Estimated by a model fitted to DFT

Crystal, Symmetry, System, Functional, Remark, Result
monoclinic HfO2, -, substitutional N on the O site next to interstitial Fe, ML-HSE06, -, binding energy (positive if they attract) (N_O(+3) + Fe_i(+3) → N_O–Fe_i(+6)) -1.18 eV
"crystalline InGaZnO4, with Ga and Zn ordered in rows", -, Be occupying one Zn site with a single In vacancy as its nearest neighbour, ML-predicted HSE06, -, "energy lowering upon pairing, Be_Zn(0) + v_In(0) → Be_Zn–v_In(0) 0.18 eV"
h-BN, -, complex of aluminum in place of one boron atom and chlorine at a nitrogen site, ML-HSE06, -, reaction energy gain for Al_B(-1) + Cl_N(0) → Al_B–Cl_N(-1) 2.9 eV
θ-Al2O3, -, Cu_i defect adjacent to a single As atom replacing Al, surrogate HSE06, shallow levels aren't counted, energy of the +3/+2 transition above the valence band top 2.46 eV
ZrO2, -, "W interstitial in charge state +2, tetragonal", estimated HSE06, -, kinetic barrier to long-range diffusion 2.59 eV
wurtzite AlN, -, nearest-neighbor pair of Sr substituting for Al and B in place of one Al atom, ML-estimated HSE06, shallow levels aren't counted, ε(0/-1) referenced to the valence band edge 1.63 eV
β-Ga2O3, -, nearest-neighbour configuration of I substituting for O and Al occupying one Ga site, ML-predicted HSE06, -, binding energy of the pair in charge state +1 0.03 eV
Ge, Fd-3m, "Mg migration by the vacancy mechanism, diamond-cubic, on Ge's site, paired with a vacancy of Ge, charge -3", ML-predicted HSE06, -, kinetic barrier to long-range diffusion 1.45 eV
rutile GeO2, P42/mnm, Si on the O site beside Mg substituting for Ge, ML-estimated HSE06, shallow levels aren't counted, +5/+4 charge-state transition energy above the VBM 0.56 eV
4H-SiC, P63mc, F_Si-Ga_Si pair, ML-HSE06, -, energy released by the reaction F_Si(0) + Ga_Si(-1) → F_Si–Ga_Si(-1) 0.43 eV
HfZrO4, Pc, "C_O-Cu_Hf complex, an ordered alloy", ML-predicted HSE06, -, fixed-charge binding energy (q = +5) 3.12 eV
diamond cubic Si, Fd-3m, Nb_Si-Cr_i complex, ML-HSE06, -, charge-conserving binding energy for Nb_Si(0) + Cr_i(+1) → Nb_Si–Cr_i(+1) 0.65 eV
"SiGe, ordered as zinc blende (the real alloy is random)", -, C on Ge's site next to interstitial K, estimated HSE06, -, binding energy evaluated at the conduction band's bottom 0.15 eV
HfSiO4, I41/amd, "migration of interstitial Re, zircon-type, charge +2", ML-estimated HSE06, -, energy barrier for diffusion (excluding formation) 1.37 eV
wurtzite GaN, P63mc, Te_N substitutional defect next to a single In atom replacing Ga, ML-HSE06, -, reaction energy gain for In_Ga(0) + Te_N(+2) → In_Ga–Te_N(+2) -0.04 eV
quartz (SiO2), P3221, 1NN complex of the Se-on-O substitution with interstitial Fe, ML-predicted HSE06, -, binding energy associated with Se_O(0) + Fe_i(-1) → Se_O–Fe_i(-1) 0.75 eV
zinc-blende ZnS, -, Br_S-F_S complex, ML-estimated HSE06, -, fixed-charge binding energy (q = 0) 0.91 eV
2H-WSe2, P63/mmc, Nb-on-W substitution adjacent to the Cd_W substitutional defect, estimated HSE06, -, stabilization energy of the pair in Cd_W(0) + Nb_W(-1) + h⁺ → Cd_W–Nb_W(0) 0.38 eV
wurtzite ZnO, P63mc, nearest-neighbour configuration of the As-on-Zn substitution and Na substituting for Zn, ML-estimated HSE06, shallow levels aren't counted, depth of the +1/0 level below the CBM 0.64 eV
Si2N2O, Cmc21, N substituting for O directly beside interstitial K, ML-predicted HSE06, shallow levels aren't counted, thermodynamic charge transition level (+1/0) from the valence band 1.18 eV